These calculated values have been blurred a little, so none is exact

monoclinic ZrO2, N occupying one O site and N on the O sublattice on neighbouring sites
functional: approximate HSE06
binding energy for all-neutral constituents: 1.89 eV

hafnon, HfSiO4, first-neighbour pair formed by B on the Si sublattice and Si at a site normally held by Hf
functional: approximate HSE06
complex binding energy for total charge 0: 1.32 eV

hexagonal La2O3, complex of Y occupying one La site and the Y-on-La substitution at nearest-neighbour separation
functional: approximate HSE06
pair binding energy at total charge +1: 0.38 eV

ferroelectric orthorhombic HfO2, F on O's site next to a vacancy of Hf
functional: approximate HSE06
remark: F_O–v_Hf(+1) can rearrange into a lower defect; the host may rearrange around F_O–v_Hf(+1); F_O–v_Hf can rearrange into a lower defect; v_Hf(0) can rearrange into a lower defect; the host may rearrange around v_Hf(0); v_Hf can rearrange into a lower defect
defect-pair binding energy for F_O(+1) + v_Hf(0) → F_O–v_Hf(+1): 0.8 eV

cubic BN, Be_B-S_N pair
functional: approximate HSE06
binding energy (positive if they attract) (Fermi level at mid-gap): 0.53 eV

cubic GaAs, Ga substituting for As beside B replacing a Ga atom
functional: approximate HSE06
remark: B_Ga–Ga_As can rearrange into a lower defect
complex binding energy, B_Ga(0) + Ga_As(-1) → B_Ga–Ga_As(-1): 0.57 eV

α-quartz SiO2, Hf at a site normally held by Si immediately neighbouring an interstitial O atom
functional: approximate HSE06
binding energy (Fermi level at the valence band's top): 1.77 eV

zinc-blende InP, Mg on the In sublattice and the Mg_In substitutional defect side by side
functional: approximate HSE06
remark: the host may rearrange around Mg_In–Mg_In(0)
energy released by the reaction Mg_In(-1) + Mg_In(-1) + 2 h⁺ → Mg_In–Mg_In(0): 0.22 eV

wurtzite GaN, C on the N sublattice immediately neighbouring the Mg_Ga substitutional defect
functional: approximate HSE06
energy gain upon C_N(-1) + Mg_Ga(-1) → C_N–Mg_Ga(-2): -0.91 eV

4H-SiC, nearest-neighbour configuration of As occupying one Si site and an extra H atom between lattice sites
functional: approximate HSE06
binding energy (Fermi level at the conduction band's bottom): 0.25 eV

germanium, 1NN complex of Sn on the Ge sublattice with a single P atom replacing Ge
functional: approximate HSE06
binding energy in the neutral charge state: 0.23 eV

bixbyite In2O3 (Ia-3), nearest-neighbor pair of interstitial H and Zn on the In site
functional: approximate HSE06
energy released by the reaction Zn_In(0) + H_i(+1) → Zn_In–H_i(+1): 0.44 eV